Rough figures, taken from calculations and perturbed at random

approximate HSE gives a silicon-on-carbon antisite paired with a chlorine substitutional on carbon in 4H-silicon carbide a (1−/0) acceptor level below the conduction band of 0.81 eV. approximate HSE gives a gallium substitutional on aluminum paired with a carbon substitutional on aluminum in alpha-alumina (remark: C_Al–Ga_Al(-4) has rearranged away from the named sites; the host may rearrange around C_Al–Ga_Al(-4); C_Al–Ga_Al(-4) may not be converged; C_Al–Ga_Al(-5) can rearrange into a lower defect; C_Al–Ga_Al(-5) has rearranged away from the named sites; the host may rearrange around C_Al–Ga_Al(-5); some electrons of C_Al–Ga_Al(-5) may be the host's own; C_Al–Ga_Al(-5) may not be converged) a (5−/4−) transition level below the conduction band of 0.21 eV. approximate HSE predicts that a vacancy on the zinc sublattice paired with a tin substitutional on gallium in monoclinic InGaZnO4 (IGZO) [P2/m] (ordered alloy structure) (remark: the host may rearrange around Sn_Ga–v_Zn(+2); a lower state of Sn_Ga–v_Zn(+2) may be missing) has a (1−/2+) transition level below the conduction band of 1.9 eV. approximate HSE gives In on Hf's site next to interstitial H in monoclinic HfO2 [P21/c] a (2−/0) transition level below the conduction band of 0.92 eV. approximate HSE gives a titanium substitutional on gallium in beta-gallium oxide [C2/m] a donor ionization energy (0/1+) of 0.4 eV. approximate HSE gives a nitrogen-on-boron antisite paired with an aluminum substitutional on boron in h-boron nitride a (1+/2+) double donor level below the conduction band of 5.01 eV. approximate HSE gives Hf on In's site next to N on O's site in bixbyite In2O3 [Ia-3] a (1+/2+) double donor level below the conduction band of 1.22 eV. approximate HSE predicts that an oxygen divacancy in hexagonal germanium dioxide (remark: at or just beyond a band edge in HSE06) has a (2−/1−) double acceptor level below the conduction band of -0.2 eV.